Approximate values: calculated results with some random noise added.

Method: approximate r2SCAN+rVV10 with HSE06 band edges; property: conduction band offset (InSe relative to SnS); structure: monolayer indium monoselenide stacked on monolayer tin monosulfide; value: -1.38 eV.
If you need the interface segregation energy with respect to a bulk-like site in In0.5Ga0.5As for Mn in place of Al, Ga or In at the interface of In0.5Al0.5As on In0.5Ga0.5As(001) (1.44×10¹⁴ per cm²), approximate r²SCAN gives about 0.0 eV.
Next is monolayer lanthanum oxybromide stacked on monolayer MoSeTe, where approximate r2SCAN+rVV10 with HSE06 band edges puts the conduction band offset (LaOBr relative to MoSeTe) at about 0.7 eV.
What does approximate r2SCAN+rVV10 with HSE06 band edges give for the conduction band offset (PtSSe relative to HfS2) of monolayer PtSSe stacked on monolayer hafnium disulfide? about 0.94 eV.
The association energy for Fermi level in the middle of the gap (isolated defects minus complex) that approximate HSE06 assigns to the complex formed by magnesium substituting for titanium and a hydrogen interstitial defect (Mg_{Ti}–H_{i}) in anatase TiO2 (I41/amd, tetragonal) is 0.61 eV.
The E_CBM - E(6+/2+) obtained with approximate HSE06 for the complex formed by nitrogen substituting for oxygen and an oxygen vacancy (NO–VO) in rutile SnO2 (P42/mnm, tetragonal) (remark: N_O–v_O(+6) may not be converged; the host may rearrange around N_O–v_O(+6)) is 2.79 eV.
Question: For Sn for Ge in plane 2 (site 4, with 1 Ti, 3 Ge and 1 Si as neighbours) at a contact of amorphous Ti0.33(Si,Ge)0.67 on Si0.5Ge0.5, sample 4, what is the energy of segregation from the bulk in approximate HSE06+SOC? Answer: about 0.16 eV.
In the approximate HSE06 description of Zn in place of Al or Ga at the interface of AlAs on GaAs(001) (1.56×10¹⁴ per cm²), the interface segregation energy with respect to a bulk-like site in AlAs is about -0.2 eV.
Within the approximate r²SCAN approximation, the energy of the highest-lying transition state in which the impurity atom moves for nickel-vacancy-assisted migration of nickel-site zinc in fluorite-type NiSi2 (remark: In r2SCAN the search met a form with two or more host atoms on other elements' sites, 3.2 eV under the path's top) takes the value 3.3 eV.
Question: For sample 21 of the a-Ti0.50(Si,Ge)0.50/Si0.5Ge0.5 contact stack with Sb-for-Si substitution at film site 5 (next to 7 Ti and 1 Ge), what is the energy of segregation from the bulk in approximate r2SCAN (VASP, relaxed, spin orbit: False)? Answer: about -1.27 eV.
